# Surrogate-model predictions (not simulated directly)

- La2SmSc4Zn4Au (space group C2): ML-r²SCAN plasma frequency 2.19 eV
- a-Si25.1Sr6.7Mg5.6O62.5: ML-r²SCAN (remark: a learned potential made the glass) formation energy -3.01 eV/atom
- crystalline RuZrC2/a-ZrO2 interface, interfacial oxygen 4.5 nm⁻²: ML-r²SCAN (remark: a learned potential made the glass; this method failed a lab check) effective work function 3.82 eV
- amorphous strontium-arsenic-sulfur (47 at.% Sr, 23 at.% As and 30 at.% S): ML-r²SCAN+rVV10 (remark: a learned potential made the glass) Young's modulus 39.7 GPa
- monoclinic TaTe2(20-1) deposited on trigonal MgO2H2(0001): ML-r²SCAN+rVV10 (remark: this method failed a lab check) work of separation 0.26 J/m²
- Sc2Pt (space group P63/mmc): ML-r²SCAN mean linear thermal expansion at 300 K 11.2 ppm/K
- orthorhombic CaTi2O4(001) contact to orthorhombic Sr3Sn2O7(100): ML-r²SCAN+rVV10 with HSE06 band edges (remark: this method failed a lab check) electron barrier -0.09 eV
- Sr5NiNb36O96 (space group Pm): ML-r²SCAN estimated band gap 1.76 eV
- Nb2AlC (space group P63/mmc), Al vacancy migration, path: the easiest: ML-r²SCAN on a learned potential's paths migration barrier 0.71 eV
- ScZr2Nb5Cu4 (space group P4/mmm): ML-r²SCAN energy of formation -0.03 eV/atom
- Nb2Ge3Au3 (space group I4/mmm): ML-GGA-PBEsol estimated band gap 0.00 eV
- Ba3Ca3La6Sn (space group P4/mmm): ML-r²SCAN plasma frequency 1.80 eV
- CuAl on top of diamond(110): ML-r²SCAN interface energy 3.83 J/m²
- NiMn(HAsO4)2·2H2O (space group P-1): ML-r²SCAN+U+rVV10 mean electron mass 0.47 m_e
- V3Co/a-HfO2 interface: ML-r²SCAN (remark: a learned potential made the glass; this method failed a lab check) effective work function 3.84 eV
- ScZr3Sn (space group P-1), (010) surface: ML-RPBE adsorption energy of O by RPBE -3.13 eV
- rhombohedral PtTe(0001) contact to orthorhombic GeS(100): ML-r²SCAN+rVV10 with HSE06 band edges (remark: this method failed a lab check) electron barrier 1.22 eV
- Zn2HfSn2Se8 (space group P43): ML-r²SCAN+rVV10 bulk modulus 44.9 GPa
- Ga3BAs4 (space group I-42m), (100) face, from the bulk band edges: ML-r²SCAN+rVV10 ionization energy 4.99 eV
- AgCrV2O7 (space group P21/c): ML-r²SCAN+U mean electron mass 5.2 m_e
- ReS2O9Cl (space group P-1), neutral point defect V_Cl, Cl-rich conditions: ML-r²SCAN+rVV10 defect formation energy 2.26 eV
- largely disordered BeHf/a-SiO2 interface: ML-r²SCAN (remark: a learned potential made the glass) unrelaxed work of separation 3.49 J/m²
- hexagonal MoS2(0001) on tetragonal MgTa2O6(100), lattice match 2: ML-r²SCAN+rVV10 with HSE06 band edges valence offset (film less substrate) 3.20 eV
- Y4FeGa12 (space group Im-3m): ML-r²SCAN (remark: without LO-TO splitting) top optical phonon 227 cm-1